Output of a DFT surrogate for possibly hypothetical materials (not calculations).

Crystal, Method, Remark, Work of separation [J/m²]
TiN(001) on a MgWO4(010) substrate, ML-r²SCAN+rVV10, this method failed a lab check, 0.81
AgMg(110) on a corundum-type Al2O3(01−12) substrate, ML-r²SCAN+rVV10, this method failed a lab check, 1.25
In(101) on a Pd2Si(0001) substrate, ML-r²SCAN+rVV10, this method failed a lab check, 2.07
Co(0001) on a TiSi-terminated Ti5Si3(0001) substrate, ML-r²SCAN+rVV10, this method failed a lab check, 3.90
Re(0001) on a PbO(001) substrate, ML-r²SCAN+rVV10, this method failed a lab check, 0.95
Au(111) on YB6(111) (calcium hexaboride structure), ML-r²SCAN+rVV10, this method failed a lab check, 1.67
Re(0001) on VSi-ended V3Si(001) (A15 structure), ML-r²SCAN+rVV10, this method failed a lab check, 4.98
RuAl(110) on a B-terminated ScB2(0001) substrate, ML-r²SCAN+rVV10, this method failed a lab check, 5.26
Sb(0001) on a β-gallia-type Al2O3(100) substrate, ML-r²SCAN+rVV10, this method failed a lab check, 0.26
Ir(111) on a NbSi2(11−21) substrate, ML-r²SCAN+rVV10, this method failed a lab check, 4.86
Cu3Au(111) on a polar orthorhombic hafnia-type ZrO2(100) substrate, ML-r²SCAN+rVV10, this method failed a lab check, 0.88
K(110) on TiO2(110) (rutile structure), ML-r²SCAN+rVV10, this method failed a lab check, 1.50
La(111) on a TaSi2(10−11) substrate, ML-r²SCAN+rVV10, this method failed a lab check, 2.99
V(110) on a diamond-type C(111) substrate, ML-r²SCAN+rVV10, this method failed a lab check, 3.36
Ca(111) on LaGaO3(120) (orthorhombic perovskite structure), ML-r²SCAN+rVV10, this method failed a lab check, 2.02
TiN(001) on HfGeO4(112) (scheelite structure), ML-r²SCAN+rVV10, this method failed a lab check, 1.86
Zn(0001) on C(111) (diamond structure), ML-r²SCAN+rVV10, this method failed a lab check, 0.62
Pt(111) on a Mo5Si3(101) substrate, ML-r²SCAN+rVV10, this method failed a lab check, 4.65
Bi(0001) on a LiYF4(112) substrate, ML-r²SCAN+rVV10, this method failed a lab check, 0.20
Ga(010) on a LaAlO3(10−10) substrate, ML-r²SCAN+rVV10, this method failed a lab check, 0.90
Mg(0001) on a LaOBr(001) substrate, ML-r²SCAN+rVV10, this method failed a lab check, 0.19
Pd(001) on a N-terminated tungsten carbide-type TaN(10−12) substrate, ML-r²SCAN+rVV10, this method failed a lab check, 2.46
Al(001) on a Mo2C(111) substrate, ML-r²SCAN+rVV10, this method failed a lab check, 3.31
Al(001) on a BaWO4(101) substrate, ML-r²SCAN+rVV10, this method failed a lab check, 0.49